formula  method  remark  electron injection barrier [eV]
Ga(111) [Cmce] on a GeO2(100) [P42/mnm] substrate  ML-r²SCAN+rVV10 with HSE06 band edges  this method failed a lab check  -0.07
Nd(0001) [P63/mmc] on a MnO2(110) [P42/mnm] substrate  ML-r²SCAN+rVV10 with HSE06 band edges  this method failed a lab check; 4f levels left out  0.07